Machine-learning estimates for materials that may not exist (not calculations)

Task: estimate the ML-r2SCAN+rVV10 result for Si$_{0.62}$Sr$_{0.38}$O$_{1.62}$ glass (remark: a learned potential made the glass).
Answer: ΔE$_{form}$ -3.2 eV/atom

Task: estimate the ML-DFT-HSE06 result for Na$_{2}$PbSiO$_{4}$ in I$\bar{4}$2m, #121.
Answer: estimated electronic band gap 4.4 eV

Q: What does ML-r2SCAN+D3 give for Ge$_{0.63}$As$_{0.37}$ glass (remark: a learned potential made the glass)?
A: The energy of formation per atom is -0.1 eV/atom.

Task: estimate the ML-DFT-r2SCAN result for a stack with a mixed oxide of molybdenum (75%) and calcium (25%) between amorphous SiO$_{2}$ and amorphous HfO$_{2}$ (remark: a learned potential made the glass; this method failed a lab check; the HfO2 is largely crystalline).
Answer: threshold voltage shift ΔV$_{th}$ -0.42 V

Q: What does ML-r2SCAN+rVV10 with HSE06 band edges give for a tetragonal WSi$_{2}$(101)/monoclinic ZrSe$_{3}$(001) Schottky contact (remark: this method failed a lab check)?
A: The n-type Schottky barrier height is 0.1 eV.

Q: What does ML-DFT-r2SCAN give for K$_{6}$HgSe$_{4}$ in P6$_{3}$mc, #186?
A: The low-frequency dielectric constant is 8.

Task: estimate the ML-DFT-HSE06 result for TlIn$_{4}$S$_{5}$Br in Pmn2$_{1}$, #31.
Answer: estimated electronic band gap 2.1 eV

Q: What does ML-DFT-r2SCAN give for CsTlPF7 in R-3?
A: The shear modulus is 6 GPa.